At the ML-r²SCAN level, ErAu on top of InGaAs2(110) shows a specific interfacial energy of -0.35 J m-2.

According to ML-r²SCAN, ScPd on top of Ga2AsSb(001) has a specific interfacial energy of 0.05 J m-2.